A fitted model's guesses for known or invented materials

| Formula | Method | Interface energy [J/m²] |
|---|---|---|
| AlP(001)/V$_3$Pd interface | ML-DFT (r2SCAN) | 0.58 |